To the reader: each result here is what a machine-learned model estimates the named functional would give, not a calculation or measurement. Some random noise has been added.

As for one Cl atom in an interstitial position at the buried interface of Ta2B-covered Si(111) (remark: an idealized interface), the interface segregation energy (lowest-energy interface site minus semiconductor bulk site) with ML-r2SCAN comes out at -3.17 eV.
If you need the energy of segregation (dopant at the optimal interface site minus dopant in the semiconductor) for an interface between Sn (white tin) and SiGe(110) containing In substituting for Si (remark: an idealized interface), ML-r2SCAN gives -0.9 eV.
The ML-r2SCAN value of the relaxed work of separation (cost per unit area of detaching the film, with the impurity on the more favourable face) for a film of Sb(0001) on TiSi(210) (FeB structure) with 11.0 atoms/nm² of N at the interface (remark: not checked against measurements) is 0.4 J/m².
Density functional theory with ML-r2SCAN puts the segregation energy (minimum dopant energy over interface sites minus its energy within the semiconductor) for Na at an interstitial site at the boundary between Si(001) and a film of Zr6FeAl2 (remark: an idealized interface) at -1.12 eV.
Result for the Bi(0001)/tugarinovite-type MoO2(-101) stack with 3.7 atoms/nm² of Cl between the layers (remark: not checked against measurements), ML-r2SCAN level, impurity-modified work of separation: 0.27 J/m2.
What does ML-r2SCAN give for the segregation energy of the Ta_i defect in the interfacial region of Mo3Ge (A15)/Si(111) (remark: an idealized interface)? about -2.6 eV.
In ML-r2SCAN+rVV10, the work of separation after relaxation associated with a layer of Pd(111) on a substrate of ZrO2(110) (polar orthorhombic hafnia structure) with 8.1e14 atoms/cm² of Zr sandwiched between them (remark: this method failed a lab check: a work of adhesion's change between two substrates) is 1.8 J/m2.
For the impurity-modified work of separation of In(101) on tetragonal zirconia-type ZrO2(101) with S at a coverage of 1/2 ML where the two meet (remark: this method failed a lab check: a work of adhesion's change between two substrates), ML-r2SCAN+rVV10 yields 0.5 J/m².
